Surrogate-model predictions for known or invented materials.

Ba$_2$SrAl$_2$P$_4$ [C2/m, No. 12]; ML-r2SCAN+rVV10; hole eff. mass 0.7 mₑ
Ru(Tl) alloy at 600 K; ML-r2SCAN; segregation free energy at grain boundaries (ΔF$_{seg}$) -1.0 eV
KSiSbTe4 [I4/mmm]; ML-r2SCAN; m$_e$* 0.25 mₑ
interface of KNbO$_3$ with Ba$_x$Pb$_{1-x}$SnO$_3$ (x = 0.5), strained to Ba$_{0.5}$Ca$_{0.5}$HfO$_3$ (001); an ML model of a dielectric-dependent hybrid + SOC (remark: this method failed a lab check); conduction band discontinuity ΔE$_c$ (positive if higher in Ba$_{0.5}$Pb$_{0.5}$SnO$_3$) 0.1 eV
Ag$_2$SeO$_4$(001) with a Pb(110) overlayer; ML-r2SCAN+rVV10 with HSE06 band edges (remark: this method failed a lab check); n-type Schottky barrier 0.4 eV
SiS$_2$ (silicon(IV) sulfide) [I-42d, No. 122], P$_{S}$ defect; ML-DD-RSH-CAM (remark: further charges may be stable); trap level E$_t$ − E$_v$ (+/0) 1.2 eV
1L SnS$_2$ on a TaN(100) electrode; ML-r2SCAN+rVV10; W$_{ad}$ (unrelaxed) 4.6 J/m²
melt-quenched amorphous Y$_{0.78}$Al$_{0.22}$O$_{1.5}$; ML-r2SCAN+rVV10 (remark: a learned potential made the glass); formation energy -3.7 eV atom⁻¹
amorphous Ge14Se55Te31; ML-r2SCAN+rVV10 (remark: a learned potential made the glass); formation energy 0.0 eV atom⁻¹
interface between Rh(001) and Li$_2$CO$_3$(001); ML-r2SCAN+rVV10 with HSE06 band edges; n-type Schottky barrier 4.2 eV
amorphous Ge16Sb14Te70; ML-r2SCAN+D3 (remark: a learned potential made the glass); predicted E$_{gap}$ (excl. tail states) 0.9 eV
Ta2Nb3Ga2Fe2Ir [P2/m]; ML-r2SCAN; predicted energy band gap 0.0 eV